hexagonal PdCu42Nb4Sc7Y14 (space group P6/mmm)
functional: ML-r2SCAN meta-GGA
shear modulus: 41.6 GPa

orthorhombic NbPtNiMg (space group Pbam)
functional: ML-r2SCAN meta-GGA
shear modulus: 61 GPa

Ir3Ba/amorphous SiO2 stack
functional: ML-r2SCAN meta-GGA
remark: a learned potential made the glass; this method failed a lab check
effective metal work function: 3.03 eV

hexagonal BAs (space group P63mc), (11-20) surface plane, from the bulk band edges
functional: ML-r2SCAN+rVV10
ionization potential: 4.76 eV

cubic MgAl2O4(111) deposited on orthorhombic SrN6(011)
functional: ML-r2SCAN+rVV10 with HSE06 band edges
VBO (film relative to the substrate): -0.08 eV

monoclinic LiCs2AsO3 (space group P21/m)
functional: ML-r2SCAN meta-GGA
remark: without LO-TO splitting
maximum zone-center phonon frequency (no LO-TO splitting): 766 1/cm

amorphous Ta17.8Nb7Hf4.4O70.8
functional: ML-r2SCAN meta-GGA
remark: a learned potential made the glass
total dielectric constant (electronic + ionic): 19.2

NbIr3/AlGaSb2(110) Schottky contact
functional: ML-r2SCAN meta-GGA
interfacial energy: 0.88 J/m2